Machine-learning estimates, not calculations

compound; space group; system; theory; remark; result
h-BN; P63/mmc; Ba on B's site next to Se on N's site; ML-estimated HSE06; shallow levels aren't counted; transition level above valence band (+2/+1) 0.8 eV
zinc-blende GaP; F-43m; F on P's site next to S on P's site; ML-HSE06; shallow levels aren't counted; transition level above valence band (+3/+1) 0.54 eV
α-quartz GeO2; P3_121; K_Ge–Te_O center; surrogate HSE06; shallow levels aren't counted; transition level above valence band (+2/+1) 1.58 eV
anatase TiO2; -; Si_Ti–Y_Ti center; ML-HSE06; shallow levels aren't counted; transition level above valence band (+1/0) 1.02 eV
InGaZnO4; P2/m; Sc on Zn's site next to interstitial F, an ordered alloy; surrogate HSE06; shallow levels aren't counted; transition level above valence band (+2/+1) 0.01 eV
GaN; -; C_N–Cu_i center; surrogate HSE06; shallow levels aren't counted; transition level above valence band (+1/0) 1.04 eV
zinc-blende CdTe; F-43m; As on Te's site next to W on Cd's site; ML-predicted HSE06; shallow levels aren't counted; transition level above valence band (+1/0) 1.02 eV
alpha-quartz SiO2; -; B_Si–Cr_i center; ML-HSE06; shallow levels aren't counted; transition level above valence band (+1/0) 4.25 eV
θ-Al2O3; C2/m; F_O–In_Al center; ML-predicted HSE06; shallow levels aren't counted; transition level above valence band (+1/-1) 5.37 eV
3C-SiC; F-43m; Cl_C–S_C center; ML-predicted HSE06; shallow levels aren't counted; transition level above valence band (+2/+1) 1.95 eV
m-HfO2; -; Ta_Hf–Te_O center; ML-HSE06; shallow levels aren't counted; transition level above valence band (+3/+1) 1.73 eV
ordered Hf0.5Zr0.5O2; Pc; Na_Hf–Ta_Zr center, an ordered alloy; ML-HSE06; shallow levels aren't counted; transition level above valence band (-3/-4) 5.51 eV
Ge; -; P_Ge–Pt_Ge center; ML-estimated HSE06; shallow levels aren't counted; transition level above valence band (+1/0) 0.25 eV
hafnon (HfSiO4); -; C_Hf–P_Si center; surrogate HSE06; shallow levels aren't counted; transition level above valence band (+1/-1) 4.41 eV
hexagonal La2O3; P-3m1; In_La–Y_La center; ML-estimated HSE06; shallow levels aren't counted; transition level above valence band (+1/0) 0.54 eV
InP; -; Al_In–O_P center; estimated HSE06; shallow levels aren't counted; transition level above valence band (+1/0) 1.22 eV
cubic ZnS; -; Ga_Zn–Sb_Zn center; ML-HSE06; shallow levels aren't counted; transition level above valence band (+1/0) 2.1 eV
MgO; -; As_Mg–P_Mg center; estimated HSE06; shallow levels aren't counted; transition level above valence band (-1/-2) 5.41 eV
wurtzite AlN; P63mc; B on Al's site next to Sn on Al's site; ML-predicted HSE06; shallow levels aren't counted; transition level above valence band (+2/+1) 0 eV
C; Fd-3m; B on C's site next to F on C's site; surrogate HSE06; shallow levels aren't counted; transition level above valence band (0/-1) 3.7 eV
zinc-blende SiGe; F-43m; interstitial H next to interstitial K, an ordered alloy; estimated HSE06; shallow levels aren't counted; transition level above valence band (+2/0) 0.08 eV
beta-Si3N4; -; Te_N–Zr_Si center; ML-estimated HSE06; shallow levels aren't counted; transition level above valence band (0/-1) 4.35 eV
molybdenite (MoS2); P6_3/mmc; Sn_Mo–Vac_Mo center; ML-HSE06; shallow levels aren't counted; transition level above valence band (-1/-2) 0.49 eV
β-Ga2O3; -; Li_Ga–Vac_Ga center; ML-predicted HSE06; shallow levels aren't counted; transition level above valence band (-2/-3) 2.31 eV